Estimates, from a fitted model

# ML-estimated formation enthalpy [eV/atom]; ML-estimated volume per atom V₀ [Å³]
Ta₁.₈₄Bi₀.₁₆H₀.₉₄: -0.10 13.1
Y₂CaSe₄O₁₂: -2.09 15.2
Cd₀.₉₁Mn₀.₀₉S: -0.78 24
CeRb₄Cl₇: -2.40 36
SnAg₂HgS₄: -0.30 24
Dy₃Se₄: -2.11 24
PdIn₂Mg: -0.49 19.6
SrGaFe2As3: -0.56 20
YAu5: -0.41 19.0
SnNb₂O₇: -2.55 12.4
MgCs₂Br₄: -2.04 38
SrH₂O₂: -2.01 12.0
PdBaS₂O₇: -1.87 15.0
ZrZnN₂: -1.17 12.4
lead(IV) sulfide: -0.36 24
Tb₃I₃N₄: -1.45 23